Estimates, from a fitted model

Columns: ML-estimated band gap [eV]; ML-estimated total thermal conductivity [W/mK]; ML-estimated Young's modulus [gigapascals]; ML-estimated highest Γ-point phonon frequency [cm⁻¹]
LiMnH2Ga0.02C1.98O5F = 3.9, 1.8, 53, 2569
CdInAl0.1Ga0.9Te4 = 1.5, 1.2, 41.4, 260
K4CuW3O12 = 2.6, 2.1, 78, 966
Mg0.31Mn0.69GeN2 = 2.7, 8, 196, 818
Rb2SnBr0.4Cl5.6 = 4.0, 0.74, 16.6, 318
Zr0.9Hf0.1S2 = 1.8, 5.9, 62, 342
Nd2HgS0.32O3.68 = 2.8, 2.0, 102, 621
Al2VO4 = 2.7, 9, 252, 769
Ca12AlAgP6S5 = 2.2, 2.0, 88, 385
Ca6Al4B14O33 = 7.3, 5.1, 218, 1311
Mg0.8Sn0.2O = 3.9, 4.9, 193, 579
Cu0.45Ag0.125Li0.375InTe2 = 1.0, 1.5, 39.3, 316
In2FeS3.7Te0.3 [Fd-3m] = 1.3, 1.7, 63, 359
Zn0.96Sr0.04O = 3.2, 14, 110, 568
Al6Ni3Sn3Te10Pb = 0.75, 1.0, 51, 343
LaTeF = 1.8, 2.5, 90, 273